Values estimated by a neural network for known or invented materials.

Within ML-r²SCAN+rVV10 with HSE06 band edges, Cmcm CaAg(001) on P63mc CdS(10-10) (remark: this method failed a lab check) is found to have an n-type Schottky barrier height of -0.01 eV.

an Ag (111)/SrCl2 (110) Schottky contact was studied in ML-r²SCAN+rVV10 with HSE06 band edges (remark: this method failed a lab check), where its n-type Schottky barrier height equals 2.91 eV.

a TaN (10-10) (P-6m2)/MgMoN2 (0001) Schottky contact, fit 3 was studied in ML-r²SCAN+rVV10 with HSE06 band edges (remark: this method failed a lab check), where its n-type Schottky barrier height equals 1.62 eV.

a PtCoO2 (0001)/Ca2SnO4 (010) Schottky contact, fit 4 was studied in ML-r²SCAN+rVV10 with HSE06 band edges (remark: this method failed a lab check), where its n-type Schottky barrier height equals 1.64 eV.

an YB12 (111)/Bi2Al4O9 (100) Schottky contact was studied in ML-r²SCAN+rVV10 with HSE06 band edges (remark: this method failed a lab check), where its n-type Schottky barrier height equals 2.51 eV.

a MgAu (110)/SrTiO3 (100) Schottky contact was studied in ML-r²SCAN+rVV10 with HSE06 band edges (remark: this method failed a lab check), where its n-type Schottky barrier height equals 0.14 eV.

Within ML-r²SCAN+rVV10 with HSE06 band edges, Im-3m Cs(111) on R-3m SrCN2(01-12) (remark: this method failed a lab check) is found to have an n-type Schottky barrier height of 0.66 eV.

Within ML-r²SCAN+rVV10 with HSE06 band edges, a Ga (100)/Cu2MgSiSe4 (110) Schottky contact (remark: this method failed a lab check) is found to have an n-type Schottky barrier height of 1.17 eV.

a Ni2Si (101)/GaS (0001) Schottky contact was studied in ML-r²SCAN+rVV10 with HSE06 band edges (remark: this method failed a lab check), where its n-type Schottky barrier height equals 0.57 eV.

P63/mmc Cd(0001) on R-3m BaNiF6(11-20) was studied in ML-r²SCAN+rVV10 with HSE06 band edges (remark: this method failed a lab check), where its n-type Schottky barrier height equals 0.50 eV.

Within ML-r²SCAN+rVV10 with HSE06 band edges, a Cu3Au (100)/AlSb (100) Schottky contact (remark: this method failed a lab check) is found to have an n-type Schottky barrier height of 1.11 eV.

a NiAs (10-10)/NaScO2 (0001) Schottky contact was studied in ML-r²SCAN+rVV10 with HSE06 band edges (remark: this method failed a lab check), where its n-type Schottky barrier height equals 4.74 eV.

Within ML-r²SCAN+rVV10 with HSE06 band edges, a Ga (001)/CdCl2 (0001) Schottky contact (remark: this method failed a lab check) is found to have an n-type Schottky barrier height of 0.36 eV.

Within ML-r²SCAN+rVV10 with HSE06 band edges, P63/mmc AuSn(10-10) on I-42d MgGeP2(110) (remark: this method failed a lab check) is found to have an n-type Schottky barrier height of 1.06 eV.

a PdCoO2 (01-12)/AlInP2 (001) [zincblende (100)] Schottky contact was studied in ML-r²SCAN+rVV10 with HSE06 band edges (remark: this method failed a lab check), where its n-type Schottky barrier height equals 1.46 eV.

a PtSi (100)/SrTiO3 (110) Schottky contact, fit 2 was studied in ML-r²SCAN+rVV10 with HSE06 band edges (remark: this method failed a lab check), where its n-type Schottky barrier height equals 0.15 eV.

Within ML-r²SCAN+rVV10 with HSE06 band edges, a NiMnSb (110)/AlInP2 (100) [zincblende (110)] Schottky contact (remark: this method failed a lab check) is found to have an n-type Schottky barrier height of 0.94 eV.

Within ML-r²SCAN+rVV10 with HSE06 band edges, an Ag (110)/Ba5Ta4O15 (0001) Schottky contact (remark: this method failed a lab check) is found to have an n-type Schottky barrier height of 0.71 eV.

a Zr5Si3 (0001)/Ba3P4 (010) Schottky contact was studied in ML-r²SCAN+rVV10 with HSE06 band edges (remark: this method failed a lab check), where its n-type Schottky barrier height equals 0.25 eV.

Within ML-r²SCAN+rVV10 with HSE06 band edges, a Ti2AlN (0001)/Ba2HfS4 (001) Schottky contact (remark: this method failed a lab check) is found to have an n-type Schottky barrier height of -1.04 eV.

Within ML-r²SCAN+rVV10 with HSE06 band edges, an YRh2 (110)/TcP3 (100) Schottky contact (remark: this method failed a lab check) is found to have an n-type Schottky barrier height of 0.35 eV.

Within ML-r²SCAN+rVV10 with HSE06 band edges, a Pd7Se4 (010)/CaO (100) Schottky contact (remark: this method failed a lab check) is found to have an n-type Schottky barrier height of 3.10 eV.

a Ta (110)/BiFeO3 (11-20) Schottky contact was studied in ML-r²SCAN+rVV10 with HSE06 band edges (remark: this method failed a lab check), where its n-type Schottky barrier height equals 1.02 eV.

a CuAl (001)/BaAu2O4 (110) Schottky contact was studied in ML-r²SCAN+rVV10 with HSE06 band edges (remark: this method failed a lab check), where its n-type Schottky barrier height equals 1.05 eV.